A fitted model's guesses for real and hypothetical materials (not calculations).

## CsMgInTe3 (Cmcm)
ML-HSE06+D3 results
ΔH_f: -0.88 eV/atom

## TbPO4 (I41/amd)
ML-r²SCAN results
ΔH_f: -3.32 eV/atom